formula & theory & electron Schottky barrier [eV] \\
\hline
interface between Pt(111) and pseudobrookite-structured Ta₃N₅(110) & ML-r²SCAN+rVV10 with HSE06 band edges & 0.9 \\
interface between Be(0001) and olivine-structured BeAl₂O₄(100) & ML-r²SCAN+rVV10 with HSE06 band edges & 4.9 \\
interface between Pb(001) and ilmenite-structured MgTiO₃(10−14) & ML-r²SCAN+rVV10 with HSE06 band edges & 0.9 \\
interface between Ir(001) and bixbyite-structured Y₂O₃(110) & ML-r²SCAN+rVV10 with HSE06 band edges & 2.7 \\
interface between Al₃Sc(111) and orthorhombic perovskite-structured LaScO₃(010) & ML-r²SCAN+rVV10 with HSE06 band edges & 2.3 \\
interface between Ag(001) and lithium niobate-structured LiTaO₃(10−10) & ML-r²SCAN+rVV10 with HSE06 band edges & 1.4 \\
interface between TiAl(101) and zircon-structured ZrSiO₄(100) & ML-r²SCAN+rVV10 with HSE06 band edges & 1.7 \\
interface between Sc(0001) and TiO2-ended cubic perovskite-structured SrTiO₃(001) & ML-r²SCAN+rVV10 with HSE06 band edges & -0.1 \\
K(110) on Li2O(111) (antifluorite structure) & ML-r²SCAN+rVV10 with HSE06 band edges & 3.5 \\
Re(0001) on BaO(110) (rock salt structure) & ML-r²SCAN+rVV10 with HSE06 band edges & 0.3 \\
interface between Fe(110) and C(001) (diamond type) & ML-r²SCAN+rVV10 with HSE06 band edges & 4.2 \\
Mg(0001) on ThO2(111) (fluorite structure) & ML-r²SCAN+rVV10 with HSE06 band edges & 1.6 \\
interface between Cd(0001) and scheelite-structured HfGeO₄(001) & ML-r²SCAN+rVV10 with HSE06 band edges & 1.3 \\
interface between Rh(111) and rhombohedral perovskite-structured LaAlO₃(10−14) & ML-r²SCAN+rVV10 with HSE06 band edges & 2.0 \\
interface between NiAl(110) and rock salt-structured BaO(001) & ML-r²SCAN+rVV10 with HSE06 band edges & 0.8 \\
interface between Cu(001) and rock salt-structured LiCl(001) & ML-r²SCAN+rVV10 with HSE06 band edges & 3.7 \\